Surrogate-model predictions

We ran ML-predicted r²SCAN+rVV10 on TiAlN2(110) [rock salt (100)] grown on AuSn(10-10) and found that its separation work is 0.99 J/m².
When HgIn(11-20) grown on TiO2(100) [P42/mnm] is calculated with ML-predicted r²SCAN+rVV10 (remark: this method failed a lab check: work of separation), the separation work is 0.65 J/m².
When C2/m Nb6C5(11-1) on Pnma SrY2O4(100) is calculated with ML-predicted r²SCAN+rVV10 (remark: this method failed a lab check: work of separation), the separation work is 1.06 J/m².
When PdGa(111) grown on ZrCl2(0001) is calculated with ML-predicted r²SCAN+rVV10 (remark: this method failed a lab check: work of separation), the separation work is 0.39 J/m².